Estimated by a model fitted to DFT

* Cr (110) on top of rhenium trioxide-type ReO$_3$ (110): ML-estimated r2SCAN+rVV10 (remark: this method has passed no lab check, and failed one on pairs that react) work of separation 2.44 J/m²
* fcc Ag (110)/orthorhombic ScGe (001) interface: ML-estimated r2SCAN+rVV10 work of separation 1.65 J/m²
* orthorhombic FeB (001)/tetragonal Mn$_2$Au (110) interface: ML-estimated r2SCAN+rVV10 work of separation 3.09 J/m²
* orthorhombic Sr$_2$Nb$_2$O$_7$ (010)/cubic Rb$_2$Se (110) interface: ML-estimated r2SCAN+rVV10 work of separation 0.72 J/m²